Machine-learning estimates, not calculations

formula & functional & remark & interfacial work of separation [J m⁻²] \\
\hline
Pm-3m SrTl(110) on P63/mmc MnSb(10-10) & ML-r2SCAN+rVV10 & - & 1.5 \\
hexagonal Ti(0001)/β-Ba$_2$TiO$_4$(001) & ML-r2SCAN+rVV10 & this method failed a lab check: work of separation & 1.5 \\
monoclinic LuNbO$_4$(010)/cubic Rb$_2$TeCl$_6$(100) & ML-r2SCAN+rVV10 & - & 0.3 \\
fluorite-type PrH$_2$(111)/cubic ZnSe(110) & ML-r2SCAN+rVV10 & this method failed a lab check: work of separation & 1 \\
CsCl-type NdCd(110)/fcc Pt(111) & ML-r2SCAN+rVV10 & - & 4.1 \\
body-centered tetragonal In(001)/tetragonal ZnSnAs$_2$(110) & ML-r2SCAN+rVV10 & this method failed a lab check: work of separation & 0.8 \\
hexagonal Tb(0001)/rhombohedral Sr$_2$NI(0001) & ML-r2SCAN+rVV10 & this method failed a lab check: work of separation & 0.8 \\
hexagonal Co(0001)/cubic ZrRh$_3$(111) & ML-r2SCAN+rVV10 & - & 4.2 \\